Machine-learning estimates, not calculations

Task: estimate the ML-estimated HSE06 result for O substituting for N next to one Li atom in an interstitial position in wurtzite GaN (P63mc).
Answer: energy gain upon O_N(+1) + Li_i(+1) + 2 e⁻ → O_N–Li_i(0) -0.33 eV

Q: What does ML-r2SCAN give for Ga_Ni with a neighbouring V_Ni in NiSi (orthorhombic)?
A: The migration barrier is 2.46 eV.

Task: estimate the ML-HSE06 result for C on Si's site next to interstitial vanadium (V, which isn't a vacancy) in diamond cubic Si (Fd-3m).
Answer: association energy (positive if bound) for neutral defects 0.26 eV

Task: estimate the estimated HSE06 result for a complex of a Cu interstitial and an O atom at an interstitial site in α-quartz SiO2 (remark: shallow levels aren't counted).
Answer: location of ε(+2/+1) above the valence band edge 0.74 eV

Q: What does ML-HSE06 give for a vacancy on the N sublattice as a nearest neighbour of one O atom in an interstitial position in beta-Si3N4 (P63/m) (remark: shallow levels aren't counted)?
A: The +1/-1 level, VBM-referenced is 1.88 eV.

Task: estimate the ML-predicted HSE06 result for Na on Zr's site next to Sr on Zr's site in monoclinic ZrO2 (P21/c).
Answer: binding energy for all-neutral constituents 1.85 eV

Q: What does surrogate HSE06 give for Na substituting for Be and an extra Ni atom between lattice sites side by side in wurtzite BeO?
A: The binding energy (Fermi level at the conduction band's bottom) is -0.52 eV.

Q: What does surrogate r2SCAN give for Pt migration by the interstitial mechanism in SnO (P4/nmm) (tetragonal, charge +2)?
A: The migration enthalpy is 0.98 eV.

Task: estimate the estimated HSE06 result for the Na_Hf-V_O complex in baddeleyite-type HfO2.
Answer: neutral binding energy 6.95 eV

Q: What does ML-predicted HSE06 give for Cr substituting for Si directly beside a single Sn atom replacing Ge in SiGe, ordered as zinc blende (the real alloy is random)?
A: The binding energy (positive if they attract) (Cr_Si(-1) + Sn_Ge(0) → Cr_Si–Sn_Ge(-1)) is 0.14 eV.

Q: What does ML-HSE06 give for substitutional rhenium on the germanium sublattice paired with a Sb_Ge substitution in diamond-cubic Ge (Fd-3m) (remark: shallow levels aren't counted)?
A: The ε(+2/+1) − E_V is 0.43 eV.

Q: What does estimated HSE06 give for the Si_S-V_W complex in bulk 2H-WS2?
A: The binding energy for E_F pinned at the conduction band's bottom is 0.74 eV.

Q: What does ML-HSE06 give for substitutional Sc on the Si site as a nearest neighbour of O substituting for Si in 4H-SiC (P63mc)?
A: The binding energy, neutral complex from neutral partners is 2.11 eV.

Task: estimate the estimated HSE06 result for a complex of La on the Zr site and P substituting for Zr in Hf0.5Zr0.5O2 in hafnia's polar orthorhombic form, with Hf and Zr in alternate (001) planes.
Answer: pair binding energy for a Fermi level at the conduction band's bottom 0.05 eV

Task: estimate the ML-estimated HSE06 result for Ag on Ti's site next to Sr on Ti's site in anatase TiO2.
Answer: E_B (neutral) 0.72 eV

Task: estimate the ML-HSE06 result for the Hf monovacancy next to Sc on the Hf sublattice in hafnon, HfSiO4 (remark: shallow levels aren't counted).
Answer: thermodynamic charge transition level (+1/0) from the valence band 0.77 eV

Q: What does ML-predicted HSE06 give for an interstitial Mn atom immediately neighbouring the Sn-on-In substitution in ZB InP (remark: shallow levels aren't counted)?
A: The +3/+2 level, VBM-referenced is 0.07 eV.

Q: What does surrogate HSE06 give for the Li-on-Al substitution adjacent to Be substituting for Al in sapphire (Al2O3) (remark: shallow levels aren't counted)?
A: The transition level above valence band (-1/-2) is 1.83 eV.

Q: What does ML-predicted HSE06 give for Ti on the Al site beside a Re_Al substitution in wurtzite AlN?
A: The energy lowering upon pairing, Re_Al(0) + Ti_Al(0) → Re_Al–Ti_Al(0) is 0.6 eV.

Task: estimate the surrogate HSE06 result for a complex of a Hf atom occupying a Ga site and an extra, interstitial N atom in β-Ga2O3 (C2/m).
Answer: E_B (neutral) 2.31 eV

Task: estimate the surrogate r2SCAN result for interstitial Ge diffusion in In2O3 (Ia-3) (bixbyite, charge +4).
Answer: energy barrier for diffusion (excluding formation) 1.48 eV

Task: estimate the estimated HSE06 result for a Fe interstitial beside Nb replacing a Mo atom in 2H-MoS2 (P63/mmc).
Answer: Fermi-level-dependent binding energy at mid-gap 0.65 eV

Task: estimate the ML-estimated r2SCAN result for Sb(i) carrying total charge +5 in Cu2O (Pn-3m) (cuprite).
Answer: energy barrier for diffusion (excluding formation) 1.63 eV

Q: What does ML-HSE06 give for the Ba_Sc-Zn_Sc complex in cubic Sc2O3?
A: The pair binding energy (Ba_Sc(+1) + Zn_Sc(0) → Ba_Sc–Zn_Sc(+1)) is 1.29 eV.

Q: What does ML-estimated HSE06 give for Fe occupying one Zn site directly beside Al substituting for Zn in zinc-blende ZnS?
A: The binding energy of the 0 complex is 0.49 eV.

Q: What does estimated HSE06 give for C hopping via vacancies in GaAs (F-43m) (zinc-blende, on As's site, paired with a vacancy of As, charge -2)?
A: The kinetic barrier to long-range diffusion is 2.56 eV.

Task: estimate the ML-predicted r2SCAN result for diffusing S interstitials carrying total charge 0 in Y3Al5O12 (Ia-3d) (garnet).
Answer: kinetic barrier to long-range diffusion 0.86 eV

Q: What does estimated HSE06 give for the Mg_Ce-Cl_i complex in fluorite CeO2 (remark: shallow levels aren't counted)?
A: The transition level for 0/-1 relative to the VBM is 1.17 eV.

Task: estimate the ML-HSE06 result for the +1 state of Re_C–V_C pair in C (Fd-3m) (diamond-cubic).
Answer: long-range migration barrier 9.42 eV

Q: What does surrogate HSE06 give for the Lu_B-V_B complex in zinc-blende BN?
A: The reaction energy gain for Lu_B(+1) + v_B(0) → Lu_B–v_B(+1) is 2.87 eV.

Task: estimate the estimated HSE06 result for As substituting for O next to N replacing an O atom in hexagonal La2O3.
Answer: pair binding energy for a Fermi level at the conduction band's bottom 0.04 eV

Q: What does ML-estimated HSE06 give for the As-on-O substitution immediately neighbouring K at an interstitial site in wurtzite ZnO?
A: The energy lowering upon pairing, As_O(-1) + K_i(+1) → As_O–K_i(0) is 0.76 eV.